Q: What does ML-r2SCAN+rVV10 with HSE06 band edges give for Te replacing Sb (TeSb) in Sr2ZnBiSb [I2_12_12_1, orthorhombic] (in the growth regime where the defect forms most readily) (remark: further charges may be stable)?
A: The energy of formation for net charge 0 with the electron chemical potential at the VBM is 1.28 eV.

Task: estimate the ML-r2SCAN with HSE06 band edges result for a substitutional P atom (PSi) in silicon [P6_3/mmc, hexagonal] (in the growth regime where the defect forms most readily) (remark: further charges may be stable).
Answer: energy of formation for net charge 0 with the electron chemical potential at the VBM 0.83 eV

Task: estimate the ML-r2SCAN+rVV10 with HSE06 band edges result for Ge on Mg's site in MgGe2Se3 [Immm] (in the growth that favours it most) (remark: further charges may be stable).
Answer: energy of formation for net charge 0 with the electron chemical potential at the VBM 0.22 eV

Q: What does ML-r2SCAN with HSE06 band edges give for a P-site vacancy (VP) in xenotime-type lanthanum phosphate (in the growth regime where the defect forms most readily) (remark: further charges may be stable)?
A: The energy of formation for net charge 0 with the electron chemical potential at the VBM is 6.04 eV.

Q: What does ML-r2SCAN+rVV10 with HSE06 band edges give for Li replacing Mg (LiMg) in Cd3MgSe4 [I4cm, tetragonal] (in the growth regime where the defect forms most readily) (remark: further charges may be stable)?
A: The energy of formation for net charge 0 with the electron chemical potential at the VBM is 1.10 eV.

Task: estimate the ML-r2SCAN with HSE06 band edges result for a F-site vacancy (VF) in Sr6CaMgF16 [Pm-3m, cubic] (in the growth regime where the defect forms most readily) (remark: further charges may be stable).
Answer: energy of formation for net charge 0 with the electron chemical potential at the VBM 0.87 eV

Q: What does ML-r2SCAN with HSE06 band edges give for a H interstitial (H_i) in NdCuS2 [P2_1/c, monoclinic] (in the growth regime where the defect forms most readily) (remark: further charges may be stable)?
A: The energy of formation for net charge 0 with the electron chemical potential at the VBM is 2.16 eV.

Task: estimate the ML-r2SCAN with HSE06 band edges result for N replacing O (NO) in Sc2Mo4O15 [P2_1/c, monoclinic] (in the growth regime where the defect forms most readily) (remark: further charges may be stable).
Answer: energy of formation for net charge 0 with the electron chemical potential at the VBM 4.21 eV

Q: What does ML-r2SCAN with HSE06 band edges give for a B interstitial (B_i) in MgB2C2 [Cmce, orthorhombic] (in the growth regime where the defect forms most readily) (remark: further charges may be stable)?
A: The energy of formation for net charge 0 with the electron chemical potential at the VBM is 3.37 eV.

Task: estimate the ML-r2SCAN with HSE06 band edges result for O replacing S (OS) in RbPt2S3 [R-3m, rhombohedral] (in the growth regime where the defect forms most readily) (remark: further charges may be stable).
Answer: energy of formation for net charge 0 with the electron chemical potential at the VBM 1.34 eV

Task: estimate the ML-r2SCAN with HSE06 band edges result for Zr replacing La (ZrLa) in lanthanum oxyorthosilicate [C2/c, monoclinic] (in the growth regime where the defect forms most readily) (remark: further charges may be stable).
Answer: energy of formation for net charge 0 with the electron chemical potential at the VBM 1.81 eV

Q: What does ML-r2SCAN+rVV10 with HSE06 band edges give for I replacing S (IS) in Zn3Cu8Sn4HgTe12S4 [Cm, monoclinic] (in the growth regime where the defect forms most readily) (remark: further charges may be stable)?
A: The energy of formation for net charge 0 with the electron chemical potential at the VBM is 1.33 eV.